Calculated results with some random noise added

Within approximate HSE06, Si at a site normally held by In with a single Mo atom replacing In as its nearest neighbour in bixbyite In2O3 (Ia-3) is found to have a +3/+2 level relative to the VBM of 1.91 eV.
Sn substituting for Hf in the first coordination shell of a vacancy on the O sublattice in monoclinic HfO2 was studied in approximate HSE06, where its association energy for Sn_Hf(0) + v_O(+2) → Sn_Hf–v_O(+2) equals 0.29 eV.
A F atom at an interstitial site in InGaZnO4 (P2/m) (an ordered alloy) was studied in approximate HSE06 (remark: F_i(+1) can rearrange into a lower defect; F_i can rearrange into a lower defect), where its +1/0 charge-state transition energy above the VBM equals 0.36 eV.
Within approximate HSE06, a nearest-neighbor pair of W on the Hf site and Mg replacing a Hf atom in HfZrO4 (Pc) (an ordered alloy) (remark: some electrons of Mg_Hf–W_Hf(-5) may be the host's own; Mg_Hf–W_Hf(-5) may not be converged; some electrons of W_Hf(-3) may be the host's own) is found to have a binding energy (positive if they attract) (Mg_Hf(-2) + W_Hf(-3) → Mg_Hf–W_Hf(-5)) of -0.55 eV.
Within approximate HSE06, a complex of the B_Be substitutional defect and substitutional F on the O site at nearest-neighbour separation in wurtzite BeO (remark: B_Be–F_O(-3) can rearrange into a lower defect; B_Be–F_O(-4) can rearrange into a lower defect; B_Be–F_O(-4) may not be converged; B_Be–F_O can rearrange into a lower defect) is found to have a -3/-4 thermodynamic level (from VBM) of 9.15 eV.
A V_Al vacancy in alpha-Al2O3 was studied in approximate HSE06 (remark: the host may rearrange around v_Al(+1); v_Al can rearrange into a lower defect), where its (+1/0) level measured from the valence band maximum equals 1.22 eV.
Within approximate HSE06, the Al_Ti-N_O pair in anatase TiO2 (remark: Al_Ti–N_O(+6) may not be converged; the host may rearrange around N_O(+7); N_O(+7) may not be converged) is found to have a binding energy (attraction positive) for Al_Ti(-1) + N_O(+7) → Al_Ti–N_O(+6) of 1.84 eV.
Hf substituting for Al paired with the N vacancy at nearest-neighbour distance in wurtzite AlN (P63mc) was studied in approximate HSE06, where its binding energy of the complex formed via Hf_Al(+1) + v_N(+1) → Hf_Al–v_N(+2) equals -0.43 eV.
Within approximate HSE06, Sb on Si's site next to a vacancy of Si in SiGe, ordered as zinc blende (the real alloy is random) (remark: Sb_Si–v_Si(+1) can rearrange into a lower defect; Sb_Si–v_Si can rearrange into a lower defect) is found to have an equilibrium binding energy at the valence band's top of -0.25 eV.
Within approximate HSE06, a complex of an interstitial Li atom and the Mn-on-Ga substitution at nearest-neighbour separation in wurtzite GaN is found to have a fixed-charge binding energy for Mn_Ga(-1) + Li_i(+1) → Mn_Ga–Li_i(0) of 0.93 eV.
The first-neighbour pair formed by Sr occupying one Zr site and a single Ga atom replacing Zr in monoclinic ZrO2 was studied in approximate HSE06 (remark: the host may rearrange around Ga_Zr–Sr_Zr(0); the host may rearrange around Sr_Zr(0)), where its binding energy, neutral complex from neutral partners equals 1.3 eV.
The 1NN complex of a single O interstitial with Mg at a site normally held by Si in β-Si3N4 (P63/m) was studied in approximate HSE06 (remark: Mg_Si–O_i can rearrange into a lower defect), where its energy released by the reaction Mg_Si(-2) + O_i(0) → Mg_Si–O_i(-2) equals 0.5 eV.
The Al_Si substitutional defect adjacent to a vacant Si site in 4H-SiC (P63mc) was studied in approximate HSE06 (remark: Al_Si–v_Si can rearrange into a lower defect; v_Si can rearrange into a lower defect), where its complex binding energy for total charge -2 equals -0.12 eV.
Within approximate HSE06, a V_O vacancy paired with the Y vacancy in cubic Y2O3 (Ia-3) (remark: at or just beyond a band edge in HSE06) is found to have a thermodynamic -3/-4 level above the valence band of 6.34 eV.
Within approximate HSE06, a Se_Si substitution beside Pt replacing a Si atom in silicon is found to have a thermodynamic +1/0 level above the valence band of 1.19 eV.
The nearest-neighbour configuration of an interstitial H atom and substitutional P on the Si site in hafnon, HfSiO4 was studied in approximate HSE06, where its E(0/-2) − E_VBM equals 6.34 eV.